ML-r2SCAN+rVV10 gives Mg2Zn2Cd2Hg3Te9 (I-42m, tetragonal) a mh* (ab plane) of 0.57 mₑ.

ML-r2SCAN gives Ca2Re6S11 (R-3c, rhombohedral) a mh* (ab plane) of 1.95 mₑ.

ML-r2SCAN predicts that Ba3SrBiO6 (R-3, rhombohedral) has a mh* (ab plane) of 5.2 mₑ.

ML-r2SCAN gives SrSiTeO6 (P312) a mh* (ab plane) of 8.8 mₑ.

ML-r2SCAN gives Au3AsS3 (R3c, rhombohedral) a mh* (ab plane) of 0.92 mₑ.

ML-r2SCAN+U gives PbCr2NiO6 (R3, rhombohedral) a mh* (ab plane) of 5.2 mₑ.

ML-r2SCAN+rVV10 predicts that TaHSeTe (R3m, rhombohedral) has a mh* (ab plane) of 0.56 mₑ.

ML-r2SCAN+rVV10 gives NaBaAs (P-62m) a mh* (ab plane) of 1.07 mₑ.